Every entry in this file is a machine-learned estimate of what the listed functional would return, not a calculated or measured result. Some random noise has been added.

In this work, the energy of segregation (dopant at the optimal interface site minus dopant in the semiconductor) for S at an interstitial site at the interface of VH2 on Si(001) (remark: an idealized interface) at the estimated r2SCAN level is -2.7 eV.
The short answer is that the estimated HSE06 neutral-pair binding energy (positive when the pair is more stable than its separate neutral parts) for the nearest-neighbour configuration of a single P atom replacing Ge and the Ti_i defect in Ge (Fd-3m) is about 1.1 eV.
Based on estimated r2SCAN, the dopant segregation energy for an interface between amorphous HfTiO4 and Si(001) containing W at an interstitial site (remark: an idealized interface; a learned potential made the glass) is estimated at 0.2 eV.
At the estimated r2SCAN+rVV10 level, the separation energy per unit area (after relaxation, impurity kept on the side that minimizes the energy) for Ta(110) on AlF3(10-10) (rhombohedral trifluoride structure) with Cr at a dose of 7.5e14 cm^-2 between them (remark: this method failed a lab check: a work of adhesion's change between two substrates) is 1.3 J/m².
Note on the first-neighbour pair formed by a single Pd interstitial and the H-on-P substitution in zinc-blende InP: binding energy (neutral pair relative to its separate neutral parts, positive if bound) with estimated HSE06 is 2.28 eV.
Result for a single Sc interstitial with a single Ru atom replacing Si as its nearest neighbour in Si (Fd-3m), estimated HSE06 level, neutral-pair binding energy: about 1.8 eV.
For reference, the estimated r2SCAN bulk-to-interface segregation energy for the Hf5Si3/SiGe(110) interface with P on the Si sublattice (remark: an idealized interface) is -1.6 eV.
What does estimated r2SCAN give for the relaxed film-substrate work of separation of the Zn(0001)/SrMoO4(001) (scheelite structure) interface after the addition of O at a coverage of 2/3 ML (remark: not checked against measurements)? about 0.0 J/m².
The estimated HSE06 value of the binding energy for Zr at an interstitial site and a single Co interstitial side by side in monoclinic HfO2 (remark: all defects neutral) is 0.49 eV.
Q: What is the estimated r2SCAN segregation energy per dopant atom for substitutional Bi on the Si site in the interfacial region of EuSi2/SiGe(001) (remark: an idealized interface)? A: about -1.2 eV.
